Machine-learning estimates for materials that may not exist

Formula	Space group	Method	ε<sub>1</sub> at 633 nm
CuPd<sub>3</sub>Sr<sub>2</sub>Ge<sub>4</sub>	P-4m2, tetragonal	ML-r²SCAN	-11
Pt<sub>25</sub>Sn<sub>3</sub>Zn<sub>2</sub>Ca<sub>8</sub>	C2/m, monoclinic	ML-r²SCAN	-4
Sn<sub>2</sub>InBi<sub>2</sub>	P4/mbm, tetragonal	ML-r²SCAN	-28
PdGa<sub>3</sub>Ag<sub>4</sub>Y<sub>2</sub>	P-4m2, tetragonal	ML-r²SCAN	-10
Rh<sub>3</sub>Zr<sub>3</sub>Mg<sub>2</sub>	P6<sub>3</sub>/mcm, hexagonal	ML-r²SCAN	-1
Rh6AuIr	P4/mmm	ML-r²SCAN	-33
Al<sub>3</sub>CuSc<sub>3</sub>Si<sub>2</sub>	P-62m, hexagonal	ML-r²SCAN	4
In<sub>5</sub>Ti<sub>14</sub>Ge<sub>5</sub>	P2<sub>1</sub>/m, monoclinic	ML-r²SCAN	2
RuCo<sub>16</sub>FeZnMg<sub>3</sub>	P-3m1, trigonal	ML-r²SCAN	-9
Pd2Nb3TeS6	R3m	ML-r²SCAN	11
Ga<sub>2</sub>AgCa<sub>3</sub>	Cmcm, orthorhombic	ML-r²SCAN	-8
Zr3TiRu4	Pmmm	ML-r²SCAN	9
La7Pd3	P63mc	ML-r²SCAN	-11
Pd<sub>2</sub>CaP	Pnma, orthorhombic	ML-r²SCAN	6
Ni<sub>2</sub>Zr<sub>6</sub>N	C2/m, monoclinic	ML-r²SCAN	-1
Co<sub>5</sub>Ti<sub>4</sub>Er	P4/mmm, tetragonal	ML-r²SCAN	14
Zn<sub>3</sub>CuTa<sub>3</sub>	Imm2, orthorhombic	ML-r²SCAN	0
Y<sub>8</sub>B	P3m1, trigonal	ML-r²SCAN	0
RuPd<sub>5</sub>	C2/m, monoclinic	ML-r²SCAN	-21
Ga<sub>4</sub>Rh<sub>5</sub>Nb	P4/mmm, tetragonal	ML-r²SCAN	1
ZnZr<sub>2</sub>As	P2<sub>1</sub>/m, monoclinic	ML-r²SCAN	5
Rh<sub>5</sub>ZnMg<sub>4</sub>	P-1, triclinic	ML-r²SCAN	-5
NbZrY<sub>2</sub>Si<sub>7</sub>	P-4, tetragonal	ML-r²SCAN	6
V<sub>2</sub>NbO<sub>2</sub>	R-3m, rhombohedral	ML-r²SCAN	3
SnIn<sub>3</sub>Au<sub>4</sub>Ba<sub>2</sub>	P-4m2, tetragonal	ML-r²SCAN	-12
Br3Pt2Zn4	P-3m1	ML-r²SCAN	1
Pd<sub>2</sub>NiY<sub>3</sub>	P2<sub>1</sub>/m, monoclinic	ML-r²SCAN	-4
Zr4C2Se	R-3m	ML-r²SCAN	1
Pt<sub>10</sub>RuZn<sub>8</sub>Al<sub>2</sub>Ta<sub>15</sub>	P4/mmm, tetragonal	ML-r²SCAN	-1
In<sub>5</sub>AuPa<sub>4</sub>	P-1, triclinic	ML-r²SCAN	-4
PdCu<sub>3</sub>In<sub>4</sub>Se<sub>3</sub>	I4mm, tetragonal	ML-r²SCAN	4
Pt<sub>3</sub>Ag<sub>2</sub>Cu<sub>11</sub>Ga<sub>14</sub>Be<sub>4</sub>	P4mm, tetragonal	ML-r²SCAN	-13